Formula; Space group; System; Functional; Remark; Result
Sc2V3Zn6BO15; P2_1/c; (011) facet; ML-r2SCAN+U; -; E_vac − E_VBM 4.4 eV
P21/c XeF4(10-2) on Pbam Bi2Al4O9(100), fit 2; -; -; ML-r2SCAN+rVV10 with HSE06 band edges; -; valence-band edge of XeF4 above that of Bi2Al4O9 -2.2 eV
AcIr2Si2; P2_1/c; -; ML-DFT-r2SCAN; -; estimated band-gap energy 0.0 eV
In0.625Ga0.375P/In0.5625Al0.375Ga0.0625P on In0.1875Al0.8125As0.0625P0.9375(001); -; -; ML-HSE06 with spin–orbit coupling; this method failed a lab check; valence-band edge of In0.625Ga0.375P above that of In0.5625Al0.375Ga0.0625P 0.2 eV
ZrNi2P2; Cmm2; (001) facet; ML-RPBE; -; DFT (RPBE) adsorption energy for O* -0.5 eV
ErBiO3; Pnma; interstitial Bi, in the growth that favours it most; ML-r2SCAN with HSE06 band edges; further charges may be stable; defect formation enthalpy with the Fermi energy at midgap 6.2 eV
RbNaMgAs2O7; Pna2_1; -; ML-DFT-r2SCAN; -; hole eff. mass 11 m_e
Bi2Mg4O9; P-3c1; -; ML-DFT-HSE06; -; high-frequency dielectric constant 4.0
AgTcO4; P3112; -; ML-r2SCAN+U+rVV10; -; elastic shear modulus 9 GPa
Sb(0001)/orthorhombic perovskite-structured YAlO3(100) interface; -; -; ML-r2SCAN+rVV10; this method failed a lab check; work of separation 0.4 J/m^2
Ag3TaS4; Pmn21; (110) surface, from the bulk band edges; ML-DFT-HSE06; -; E_vac − E_VBM 6.3 eV
β-Ga2O3(001)/C49-TiSi2 interface; -; -; ML-r2SCAN with HSE06 band edges; this method failed a lab check; n-SBH 0.0 eV